Properties predicted by machine learning.

MgBiSb (100) in P21/c was studied in ML-RPBE, where its ΔE_ads(OH) at the RPBE level equals -0.48 eV.

Within ML-RPBE, V2MoMn3B4 (010) in Amm2 is found to have a N adsorption energy (RPBE) of -1.62 eV.

Within an ML model of the study of adsorption in HSE06 (starting from r2SCAN's structures), the (012) surface of Ni26Zn8P9 in Amm2 is found to have an E_ads of CO (HSE06) of -1.89 eV.

The (51-1) surface of Y5P2S5 in C2/m was studied in ML-RPBE, where its H adsorption energy (RPBE) equals -0.20 eV.

Within ML-r²SCAN, Co2MnSn (112) in P4/mmm is found to have an E_ads of OOH (r2SCAN) of 2.70 eV.

La2UTc2 (001) in C2/c was studied in ML-RPBE, where its S adsorption energy (RPBE) equals -3.00 eV.

Within ML-RPBE, CoAu7Bi4Sn12 (01-12) in R-3 is found to have a ΔE_ads(OH) at the RPBE level of 0.12 eV.

The (11-23) surface of Ca2Pd3Al in R-3m was studied in ML-r²SCAN, where its adsorption energy E_ads of H at the r2SCAN level equals -0.62 eV.